A fitted model's guesses for known or invented materials.

With ML-DD-RSH-CAM, we obtain for a Co(Li) center in LiBeN in P2_1/c (remark: further charges may be stable) a (0/−) level relative to the valence band maximum of 4.94 eV.

With ML-HSE06 with spin–orbit coupling, we obtain for the In0.1875Ga0.8125As/Al0.1875Ga0.8125As heterojunction (substrate: ZnSe(110)) (remark: this method failed a lab check) a conduction band step from In0.1875Ga0.8125As to Al0.1875Ga0.8125As of 0.28 eV.

Calculations on H7Rh3AuN5O2 in P2_1 with ML-r2SCAN+rVV10 yield a CBM effective mass of 1.06 m₀.

With ML-r2SCAN+rVV10, we obtain for melt-quenched amorphous Si0.95Ba0.05O0.98N0.65 (remark: a learned potential made the glass) a gravimetric density of 2.81 g cm⁻³.